Within ML-r2SCAN+U, Ge2FeRhO6 (space group R3) (remark: without LO-TO splitting) is found to have a highest zone-center phonon of 707 cm⁻¹.
Within ML-DFT-r2SCAN, UInSi23NiB4 (space group R3m) (remark: without LO-TO splitting) is found to have a highest zone-center phonon of 612 cm⁻¹.
Within ML-DFT-r2SCAN, the monoclinic Fr2CeAg2Te4(201) surface (space group No. 12) (from the bulk band edges) is found to have an ionization energy of 4.09 eV.
the amorphous ZrO<sub>2</sub>/PdTa interface was studied in ML-DFT-r2SCAN (remark: a learned potential made the glass; this method failed a lab check), where its effective work function equals 4.10 eV.